Estimates for ideal, clean interfaces

ML-estimated r2SCAN+rVV10 gives a Rh (001) coating on MoB2 (01−12) (remark: this method has passed no lab check, and failed one on pairs that react) a work of separation W_sep of 4.8 J m⁻².
ML-estimated r2SCAN+rVV10 predicts that a Sr (111) coating on 4H-type SiC (11−20) (remark: this method failed its lab check) has a work of separation W_sep of 2.1 J m⁻².
ML-estimated r2SCAN+rVV10 predicts that a film of Gd3GaO6 (110) (Cmc21) on CsAuCl3 (112) (I4/mmm) has a work of separation W_sep of 1 J m⁻².
ML-estimated r2SCAN+rVV10 predicts that a film of ZnSnAs2 (110) (I-42d) on TiPtGe (110) (F-43m) has a work of separation W_sep of 2.5 J m⁻².
ML-estimated r2SCAN+rVV10 predicts that a film of TaNi3 (100) (Pmmn) on ZnGeO3 (0001) (R-3) (remark: this method failed a lab check: work of separation) has a work of separation W_sep of 1.8 J m⁻².
ML-estimated r2SCAN+rVV10 predicts that a film of NdCd (110) (Pm-3m) on Ir3Si (101) (I4/mcm) has a work of separation W_sep of 3.7 J m⁻².
ML-estimated r2SCAN+rVV10 predicts that a film of PtIn2 (110) (Fm-3m) on TaNi3 (010) (Pmmn) has a work of separation W_sep of 3.4 J m⁻².
ML-estimated r2SCAN+rVV10 predicts that P213 FeSi(100) on Imma Zn2SnO4(001) [spinel (100)] has a work of separation W_sep of 2.6 J m⁻².
ML-estimated r2SCAN+rVV10 gives Fm-3m Ba2MgWO6(100) on C2/c Ba2ZnO3(001) a work of separation W_sep of 2 J m⁻².
ML-estimated r2SCAN+rVV10 predicts that Al(001) on V2C(110) (ζ-Fe2N structure) (remark: this method has passed no lab check, and failed one on pairs that react) has a work of separation W_sep of 3.8 J m⁻².
ML-estimated r2SCAN+rVV10 gives P63/mmc Tm(0001) on I41/amd YVO4(100) (remark: this method failed a lab check: work of separation) a work of separation W_sep of 2.6 J m⁻².
ML-estimated r2SCAN+rVV10 predicts that a film of Mg2PN3 (100) (Cmc21) on BaGeO3 (001) (P212121) has a work of separation W_sep of 1.2 J m⁻².
ML-estimated r2SCAN+rVV10 predicts that a film of TiN (100) (Fm-3m) on TiCoSb (110) (F-43m) (remark: this method failed a lab check: work of separation) has a work of separation W_sep of 1.7 J m⁻².
ML-estimated r2SCAN+rVV10 predicts that a film of PdCoO2 (01-12) (R-3m) on MoP (0001) (P-6m2) has a work of separation W_sep of 3.6 J m⁻².
ML-estimated r2SCAN+rVV10 predicts that Fd-3m SrPd2(100) on Pnma Ir2Si(100) has a work of separation W_sep of 3 J m⁻².
ML-estimated r2SCAN+rVV10 predicts that a film of YCu5 (0001) (P6/mmm) on In (001) (I4/mmm) has a work of separation W_sep of 2.3 J m⁻².